Properties predicted by machine learning for known or invented materials:

ML-r²SCAN predicts that trigonal Hf2ThSiO8 in P3m1, trigonal has an electron effective mass m* of 3.3 mₑ.
ML-r²SCAN predicts that K2AlTlInF9 in P3121 has an electron effective mass m* of 1.23 mₑ.
ML-r²SCAN+U+rVV10 gives rhombohedral CoBiO3 in R-3, rhombohedral an electron effective mass m* of 1.93 mₑ.
ML-r²SCAN predicts that trigonal CdSr3B8S16 in P3m1, trigonal has an electron effective mass m* of 1.12 mₑ.
ML-r²SCAN gives monoclinic TcYSr2O6 in P21/c, monoclinic an electron effective mass m* of 1.89 mₑ.
ML-r²SCAN+rVV10 gives triclinic SnAg2BaSSe3 in P1, triclinic an electron effective mass m* of 0.28 mₑ.
ML-r²SCAN+rVV10 predicts that Na3SnCl7 in Cm has an electron effective mass m* of 1.16 mₑ.
ML-r²SCAN+rVV10 gives monoclinic Pb2BiNp2RbI2Br20 in P2/m, monoclinic an electron effective mass m* of 10.4 mₑ.
ML-r²SCAN+U gives alpha-MoCl2 an electron effective mass m* of 3.5 mₑ.
ML-r²SCAN+rVV10 predicts that monoclinic C6H4HgNO3 in C2/c, monoclinic has an electron effective mass m* of 3.7 mₑ.
ML-r²SCAN+rVV10 predicts that tetragonal Re2Tl3OCl10 in I4/mmm, tetragonal has an electron effective mass m* of 8.7 mₑ.
ML-r²SCAN gives Li6IrO8Cl in Fm-3m an electron effective mass m* of 4.5 mₑ.
ML-r²SCAN+rVV10 predicts that LiBiOF2 in C2/c has an electron effective mass m* of 0.74 mₑ.
ML-r²SCAN gives orthorhombic Al3Sb2IrO9 in Fmm2, orthorhombic an electron effective mass m* of 0.73 mₑ.
ML-r²SCAN gives tetragonal Lu2PoO2 in I4/mmm, tetragonal an electron effective mass m* of 1.33 mₑ.
ML-r²SCAN+rVV10 predicts that monoclinic Ga3RbSiTe2S5 in C2/c, monoclinic has an electron effective mass m* of 0.58 mₑ.